Ti4Mn6Si3O14 (#5)
functional: ML-r2SCAN+U and HSE06
max. e31,f (clamped film): 0.47 C/m2

Sr3PtSb (#63)
functional: ML-DFT (r2SCAN)
percentage of solar radiation absorbed by an opaque slab: 62.1 %

Ti4H12N2O10P2Si2 (#14)
functional: ML-r2SCAN+U+rVV10
longitudinal elastic wave velocity (vl): 5.63 km s⁻¹

GaPa4Se3 (#221)
functional: ML-DFT (r2SCAN)
ε1 at 633 nm: -3.0

AlCrSbO6 (#102)
functional: ML-DFT (r2SCAN)
transverse acoustic velocity: 4.67 km s⁻¹

In8Pd2Ce (#12)
functional: ML-DFT (r2SCAN)
ħω of the lowest plasmon: 11.7 eV

Ta18Si4Ge2Bi3 (#38)
functional: ML-DFT (r2SCAN)
absorptive part of the interband relative permittivity at 3 eV: 16.9

V14NbRu (#65)
functional: ML-DFT (r2SCAN)
root-mean-square Fermi velocity: 3.32 ×10⁵ m/s